Estimated by a model fitted to DFT

Calculations on iron on the zirconium site complexed with silicon on the zirconium site in HfZrO$_4$ in Pc (chemically ordered alloy) with ML-predicted HSE06 (remark: shallow levels aren't counted) yield an E(3+/2+) - E$_{VBM}$ of 0.47 eV.
Calculations on chromium on the silicon site complexed with a vacancy on the silicon sublattice in 4H-SiC in P6$_3$mc with ML-predicted HSE06 (remark: shallow levels aren't counted) yield an E(2-/3-) - E$_{VBM}$ of 2.69 eV.
Calculations on molybdenum on the hafnium site complexed with interstitial sodium in monoclinic HfO$_2$ with ML-estimated HSE06 (remark: shallow levels aren't counted) yield an E(+/0) - E$_{VBM}$ of 4.18 eV.
With ML-predicted HSE06, we obtain for arsenic on the nitrogen site complexed with manganese on the aluminum site in wurtzite AlN in P6$_3$mc (remark: shallow levels aren't counted) an E(2+/+) - E$_{VBM}$ of 1.19 eV.